crystal	symmetry	case	functional	result
Ba6Ga4W2S9O9	C2	at 300 K	ML-r²SCAN+U	lattice thermal conductivity along [001] 1.14 W m-1 K-1
CuCo4InSe8	F-43m	-	ML-r²SCAN shifted to the HSE06 gap	RI at 589 nm 4.80